Compound, Method, Remark, Result
"GaP1−xSbx (x = 0.0625)/InxAl1−xP (x = 0.1875), strained to GaP (001)", ML-HSE06 + SOC, this method failed a lab check, ΔEc (In0.1875Al0.8125P relative to GaP0.9375Sb0.0625) -0.47 eV
"ZnxCd1−xSe (x = 0.625)/Si1−xGex (x = 0.34375), strained to Ge (001)", ML-HSE06 + SOC, this method failed a lab check, ΔEc (Si0.65625Ge0.34375 relative to Zn0.625Cd0.375Se) -0.14 eV